Estimates, from a fitted model

# ML-estimated band gap [eV]; ML-estimated melting point [K]; ML-estimated Debye temperature Θ_D [K]; ML-estimated thermal conductivity [W/m·K]; ML-estimated linear thermal expansion coefficient [10⁻⁶/K]
Au₁.₄₄Ga₀.₄₈O₀.₉S₀.₁₈ = 1.55, 1079, 165, 1.7, 11.5
KBiTe2 = 0.58, 1030, 166, 0.78, 22.7
CsSbTe₅Sn₃ = 0.63, 823, 140, 0.44, 23.0
TiAlZnRh = 0.50, 1649, 380, 6.2, 12.1
AsOF = 4.80, 452, 214, 2.2, 30.0
Na₀.₉H₀.₁InI₄O₁₂ = 4.22, 765, 230, 1.1, 26.5
K₅SiAs₃ = 1.33, 1025, 196, 1.0, 30.4
Ca3Er2(PS4)4 = 2.97, 1174, 282, 1.2, 13.0
ZnS0.04O0.96 = 3.18, 2034, 422, 19, 4.7
La₂VCdO₆ = 1.21, 1944, 379, 2.1, 10.3
Ag2HgGeS4 = 1.82, 1094, 204, 0.51, 5.5
Cs₃Al₀.₁B₀.₉As₂ = 1.75, 855, 114, 0.71, 30.4
Rb₉Na₃Pr₃NdCl₂₄ = 6.33, 988, 185, 0.62, 32.8
Nb2Si3Ag6O14 = 2.94, 1288, 295, 0.9, 8.9
Ag3SI0.77Br0.23 (Pm-3m) = 1.01, 913, 139, 0.24, 21.4
Bi6MoO12 (R-3) = 2.59, 1168, 236, 1.0, 14.1